orthorhombic BaCuSe3Sm (space group Cmcm)
functional: ML-DFT (r2SCAN)
remark: without LO-TO splitting
top optical phonon: 190 cm⁻¹

interface between cobalt(0001) and hafnium oxide (110) (polar orthorhombic hafnia type)
functional: ML-r2SCAN+rVV10 with HSE06 band edges
electron barrier: 2.8 eV

tetragonal AuDyMg3 (space group I4mm)
functional: ML-DFT (r2SCAN)
resistivity at 300 K: 16 μΩ cm

melt-quenched amorphous As18Ga7S61Se14
functional: ML-hybrid DFT (HSE06)
remark: a learned potential made the glass
predicted gap without tail states: 2.3 eV

hexagonal Ni3Zn4 (space group P6_3/m)
functional: ML-DFT (r2SCAN)
plasma frequency: 5.0 eV

alpha-S3Tb2, interstitial Li atom (Li_i)
functional: ML-hybrid DFT (HSE06)
remark: further charges may be stable; 4f levels left out
transition level above valence band (+1/0): 1.3 eV

P-4m2 InGaAs2(100) [zincblende (110)] on top of P4_2/mnm magnesium tantalate (100)
functional: ML-r2SCAN+rVV10 with HSE06 band edges
valence offset (film less substrate): 3.5 eV

triclinic Li2C2N8·2H2O (space group P-1)
functional: ML-DFT (r2SCAN)
mean electron mass: 7 electron masses